AgInGeTe4 (I-4, no. 82), Mg_{In} defect
functional: ML-r2SCAN+rVV10 with HSE06 band edges
remark: further charges may be stable
transition level ε(0/-) measured down from the CBM: 1.3 eV

ZnS (P6_422, no. 181), Te_{S} defect
functional: ML-r2SCAN+rVV10 with HSE06 band edges
remark: further charges may be stable
transition level ε(0/-) measured down from the CBM: 0.0 eV

HfTiO4 (I41/a), Sc on Hf's site
functional: ML-r2SCAN with HSE06 band edges
remark: further charges may be stable
transition level ε(0/-) measured down from the CBM: 4.2 eV

KAg3Te2 (C2/m, no. 12), V_{K} defect
functional: ML-r2SCAN with HSE06 band edges
remark: further charges may be stable
transition level ε(0/-) measured down from the CBM: 0.9 eV